tetragonal calcium silver antimonide (CaAgSb2) [P4/nmm] was studied in ML-r2SCAN, where its width of hyperbolic range equals 0.001 eV.